Output of a DFT surrogate for real and hypothetical materials (not calculations):

When a Ba2HgAs2(101) slab (Ibam) is calculated with an ML model of the study of adsorption in HSE06 (starting from r2SCAN's structures), the HSE06 adsorption energy of H is 0.2 eV.

When Ba4SnP4 (P-43n) (temperature: 300) is calculated with ML-r²SCAN, the isotopically pure average lattice thermal conductivity at 300 K (r2SCAN, BTE) is 1.7 W m-1 K-1.

We ran ML-r²SCAN on BaLaRuSn2 (P4/mmm) and found that its enthalpy of formation is -0.5 eV per atom.

When a Co(0001) [P63/mmc]/NaBiO3(0001) [R-3] stack is calculated with ML-r2SCAN+rVV10 (remark: this method failed a lab check), the work of separation W_sep is 2.4 J m⁻².

When a dilute Ga solute in Ag (Fm-3m) is calculated with ML-r²SCAN, the solution energy referenced to the solute's elemental chemical potential is 0.0 eV.

We ran ML-r2SCAN with HSE06 band edges on OsB2 on SiGe(100) (remark: this method failed a lab check) and found that its electron Schottky barrier is 0.7 eV.

We ran ML-r²SCAN on Y4PtIn3 (P4/mmm) and found that its bulk modulus is 71 GPa.

When Sc11Pt4Ga9 (P-3m1) is calculated with ML-r²SCAN, the estimated band-gap energy is 0.0 eV.

When the LaScO3/Ca0.5Ba0.5HfO3 interface on a (001) SrHf0.75Ti0.25O3 substrate is calculated with an ML model of a dielectric-dependent hybrid + spin-orbit coupling (remark: this method failed a lab check), the VBO (first layer relative to the second layer) is 0.5 eV.

When ZnTh3O6 (Cmm2) is calculated with ML-r²SCAN, the modulus of rigidity (G) is 61 GPa.

We ran ML-r2SCAN with HSE06 band edges on a Fe_i center in chekhovichite (Bi2Te2O5(TeO3)2) (growth conditions giving the lowest defect formation energy) (remark: further charges may be stable) and found that its ΔH_f (E_F = E_VBM + E_g/2) is 2.1 eV.

When vanadia (I4/m) is calculated with ML-r²SCAN, the estimated band-gap energy is 1.9 eV.

We ran ML-HSE06 on Sr2CoN2 (I4/mmm) and found that its ε_inf is 5.6.

We ran ML-HSE06 on the (011) surface of LiBi3O4I2 (Amm2) (from the bulk band edges) and found that its ionization potential is 6.2 eV.

We ran ML-HSE06 on a Ti_Ta center in LuTaGaBO7 (C2/c) (remark: further charges may be stable) and found that its (0/1-) acceptor level above the valence band is 1.0 eV.

We ran ML-r2SCAN+rVV10 on Li9Al4GaSb4As4 (P212121) and found that its bulk modulus is 47 GPa.

We ran ML-r²SCAN on Zr(SeO4)2 (Pnma) and found that its electronic part of the relative permittivity at the r²SCAN level is 3.3.

When Se6Sn14ClEuN10O7 (P-1) is calculated with ML-HSE06, the estimated band-gap energy is 0.1 eV.

We ran ML-HSE06 on Rb2AgVCl6 (P-31m) and found that its estimated band-gap energy is 2.6 eV.

We ran ML-r²SCAN on In and Sc on each other's sites in Th2Sc6InFe6 (P4/mbm) (charge: 0) and found that its formation energy of a pair of neighbouring anti-site defects is 0.7 eV.

When KNb2Os2Br16 (P4/nmm) is calculated with ML-r2SCAN+rVV10, the effective mass of a hole (m*_h) is 7 m₀.

We ran ML-HSE06 on SrV2Zn2OF12 (P1) and found that its estimated band-gap energy is 3.6 eV.

We ran ML-r²SCAN on CeHf3Zr4O16 (I-4m2) and found that its modulus of rigidity (G) is 58 GPa.

We ran ML-HSE06 with spin-orbit coupling where it matters, averaged at 300 K, over all directions on ScSbO3 (Pna21) (carriers: holes) and found that its direction-averaged hole mass from HSE06 is 2.3 m₀.

We ran ML-r2SCAN+rVV10 on a Sc2C(0001) [P-3m1]/RbHoSe2(10-14) [R-3m] stack (remark: this method failed a lab check) and found that its work of separation W_sep is 1.0 J m⁻².

When ordered CsTe0.5Se1.5 (P213) is calculated with ML-HSE06, the estimated band-gap energy is 2.7 eV.

When GeMoO5 (I-43m) is calculated with ML-r²SCAN, the enthalpy of formation is -1.8 eV per atom.

When La-doped hcp-Co at 750 K is calculated with ML-r²SCAN, the GB segregation free energy is -1.8 eV.

We ran ML-r2SCAN+U+rVV10 on Ga4CO4 (Cmc21) and found that its estimated band-gap energy is 2.8 eV.

When a Sr2GeS4(001) slab (Pnma) is calculated with ML-r²SCAN, the ionization potential is 5.1 eV.

We ran ML-r2SCAN, quasi-harmonic to first order on Ca4Bi3 (I-43d) and found that its average linear CTE at 300 K (r2SCAN) is 18 10⁻⁶/K.

When La4SnP2 (Cmcm) is calculated with ML-r2SCAN+rVV10, the modulus of rigidity (G) is 28 GPa.